| Compound | Space group | Functional | Result |
|---|---|---|---|
| Sc8Zr2In | C2/m | ML-r²SCAN, quasi-harmonic to first order | average linear CTE at 300 K (r2SCAN) 10.2 10⁻⁶/K |
| Mg2Zn4Ge3 | Pnma, orthorhombic | ML-DFT-r2SCAN | average linear thermal expansion coefficient at 300 K 19.4 10⁻⁶/K |
| SrMgSi2O6 | C2/c | ML-r²SCAN, quasi-harmonic to first order | average linear CTE at 300 K (r2SCAN) 9.1 10⁻⁶/K |
| LiCaBiO4 | P321 | ML-DFT-r2SCAN | average linear thermal expansion coefficient at 300 K 13.6 10⁻⁶/K |
| TlIn3Ga2GeTe7 | P2_12_12_1, orthorhombic | ML-DFT-r2SCAN | average linear thermal expansion coefficient at 300 K 13.3 10⁻⁶/K |
| AuScBa10 | Pmmm, orthorhombic | ML-r²SCAN, quasi-harmonic to first order | average linear CTE at 300 K (r2SCAN) 19.8 10⁻⁶/K |
| C7H10O6 | P2_1, monoclinic | ML-DFT-r2SCAN | average linear thermal expansion coefficient at 300 K 23.2 10⁻⁶/K |
| SnZn2 | Pnma, orthorhombic | ML-r²SCAN, quasi-harmonic to first order | average linear CTE at 300 K (r2SCAN) 22.8 10⁻⁶/K |
| MgNbZn6 | P4/mmm, tetragonal | ML-r²SCAN, quasi-harmonic to first order | average linear CTE at 300 K (r2SCAN) 16.4 10⁻⁶/K |
| Be2VO5 | Pnma, orthorhombic | ML-r²SCAN, quasi-harmonic to first order | average linear CTE at 300 K (r2SCAN) 2.9 10⁻⁶/K |
| stannite AZTS | - | ML-DFT-r2SCAN | average linear thermal expansion coefficient at 300 K 6.3 10⁻⁶/K |
| Ti4Nb2Mo | P-1, triclinic | ML-r²SCAN, quasi-harmonic to first order | average linear CTE at 300 K (r2SCAN) 7.7 10⁻⁶/K |